Surrogate-model predictions

Compound	Theory	Work of separation [J/m²]
tetragonal Ba₂Nb₅O₉(001) on top of orthorhombic ScGe(111)	ML-r²SCAN+rVV10	1.5
tetragonal HgCdTe₂(001) [zincblende (100)] on top of trirutile MgTa₂O₆(100)	ML-r²SCAN+rVV10	0.4